Machine-learning estimates for materials that may not exist (not first-principles results):

ML-DFT (r2SCAN) run on FeSc8V7O32 in P1 finished: conduction-band effective mass = 18.2 m_0
ML-DFT (r2SCAN) run on Pt3Te2 in C2/c, (100) surface finished: work function Φ = 4.68 eV